Estimates, from a fitted model

# ML-estimated energy gap [eV]
CsAlS2 is 4.70
Li2SrSi is 0.89
RbLiZnS2 is 3.76
Si0.75C0.25 is 1.13
NdCdAgAs2 is 0.59
CuIn0.62Ga0.38S2 is 1.79
PrAl0.1Ga0.9O3 is 4.64
Rb2PtS15 is 1.89